Surrogate-model predictions

When P63/m Ba4Ta2O9(0001) on Pnnm RuP2(010) is calculated with ML-r2SCAN+rVV10, the work of separation is 0.5 J/m².
We ran ML-r2SCAN+rVV10 on the Mn5Ge3 (10-10)/fcc Co (110) interface and found that its work of separation is 3.59 J/m².
We ran ML-r2SCAN+rVV10 on the NbC (001) (rock salt type)/Be (0001) interface (remark: this method has passed no lab check, and failed one on pairs that react) and found that its work of separation is 2.14 J/m².
When the TaNi3 (001)/ScVO4 (110) interface is calculated with ML-r2SCAN+rVV10 (remark: this method failed a lab check: work of separation), the work of separation is 1.5 J/m².
When Ca(001) on LaAlO3(10−14) (rhombohedral perovskite structure) is calculated with ML-r2SCAN+rVV10 (remark: this method failed a lab check: a work of adhesion's change between two substrates), the work of separation is 1.19 J/m².
We ran ML-r2SCAN+rVV10 on I4/mmm NbPd3(112) on R-3m Bi(01-12) and found that its work of separation is 2.18 J/m².
We ran ML-r2SCAN+rVV10 on the Pd (111)/As2Te3 (201) interface (remark: this method failed a lab check: work of separation) and found that its work of separation is 1.98 J/m².
We ran ML-r2SCAN+rVV10 on the YB2 (11-20)/AlInAs2 (001) [zincblende (100)] interface (remark: this method failed a lab check: work of separation) and found that its work of separation is 2.06 J/m².
We ran ML-r2SCAN+rVV10 on the CoSi (110) (FeSi type)/Sr (001) interface (remark: this method has passed no lab check, and failed one on pairs that react) and found that its work of separation is 1.94 J/m².
When the Hf2Ge (101)/Zr (0001) interface is calculated with ML-r2SCAN+rVV10, the work of separation is 3.47 J/m².
When the TaN (11-20) [P-62m]/ZrC (100) interface is calculated with ML-r2SCAN+rVV10, the work of separation is 1.53 J/m².
We ran ML-r2SCAN+rVV10 on Fm-3m TbAs(100) on Pm-3m ScAl3(111) and found that its work of separation is 1.45 J/m².
We ran ML-r2SCAN+rVV10 on the TiC (100)/CaSe (100) interface (remark: this method failed a lab check: work of separation) and found that its work of separation is 0.57 J/m².
We ran ML-r2SCAN+rVV10 on the YCu5 (10-10)/Ge (100) interface (remark: this method failed a lab check: work of separation) and found that its work of separation is 2.64 J/m².
When the Cu (100)/MgAu (100) interface is calculated with ML-r2SCAN+rVV10, the work of separation is 2.6 J/m².
We ran ML-r2SCAN+rVV10 on the Ru (10-10)/Ba2CaWO6 (110) interface (remark: this method failed a lab check: work of separation) and found that its work of separation is 2.06 J/m².